ML-r2SCAN predicts that titanium-selenium glass (21 at.% Ti and 79 at.% Se) (remark: a learned potential made the glass) has an ε$_s$ of 14.2.